Neural-network predictions for real and hypothetical materials (not first-principles results):

hexagonal Mg (101̄0) on β-Ba₂TiO₄ (101̄)
functional: ML-r²SCAN+rVV10
shortest distance across the interface: 1.97 Å

Cs₂ZrI₂Br₄ (space group #139)
functional: ML-r²SCAN+rVV10 shifted to the HSE06 gap
ideal solar cell efficiency η (thickness L = 0.5 μm, direct absorption): 1.7 %

LuCr₃FeO₈ (space group #11)
functional: ML-r²SCAN+U
Young's modulus: 224 GPa

TbRh2Ta4 (space group P42/mnm)
functional: ML-r2SCAN
fraction of incident sunlight absorbed by an opaque specimen: 39.5 %

TaVO₂N₂ (space group #12), calculated at 300 K
functional: ML-r2SCAN
median speed of heat-carrying phonons: 3.12 km/s

CaP (space group #189)
functional: ML-r²SCAN+rVV10 and r²SCAN
maximum longitudinal piezoelectric modulus e: 0.09 C/m2

NaPaN₂ (space group #166)
functional: ML-r²SCAN shifted to the HSE06 gap
energy at which direct absorption first reaches 10 per micrometre: 3.90 eV

Pt₅LaPd₄ (space group #12)
functional: ML-r2SCAN
universal elastic anisotropy (AU): 0.60